# Estimates from a network trained on simulations for materials that may not exist

[ML-r²SCAN] hexagonal LaHf2Al3Zn2Ni3 in #187: cohesive energy including spin-orbit coupling = 4.46 eV/atom
[ML-r2SCAN+rVV10] monoclinic HgIn4At2Br2 in #11: cohesive energy including spin-orbit coupling = 2.13 eV/atom
[ML-r2SCAN+rVV10] triclinic ThTl2Sn3Se2I8 in #2: cohesive energy including spin-orbit coupling = 2.87 eV/atom
[ML-r²SCAN] Ba3Au2As in P4/mmm: cohesive energy including spin-orbit coupling = 3.62 eV/atom
[ML-r²SCAN] tetragonal Tl4Ga4TeSe3O24 in #139: cohesive energy including spin-orbit coupling = 3.68 eV/atom
[ML-r²SCAN] Sr2Ca6IrAg in Fm-3m: cohesive energy including spin-orbit coupling = 2.71 eV/atom
[ML-r2SCAN+rVV10] Ba4O3S in Cmmm: cohesive energy including spin-orbit coupling = 5.25 eV/atom
[ML-r²SCAN] BaFe6Cu3Te3O22 in R-3m: cohesive energy including spin-orbit coupling = 4.55 eV/atom
[ML-r²SCAN] Sc2Se4ZnSn in R-3m: cohesive energy including spin-orbit coupling = 4.03 eV/atom
[ML-r2SCAN+rVV10] orthorhombic Fr2K2SnTeI10 in #42: cohesive energy including spin-orbit coupling = 2.27 eV/atom
[ML-r2SCAN+rVV10] orthorhombic In4GeTe7 in #31: cohesive energy including spin-orbit coupling = 2.74 eV/atom
[ML-r²SCAN] monoclinic Sr2IrPtSn4 in #6: cohesive energy including spin-orbit coupling = 4.08 eV/atom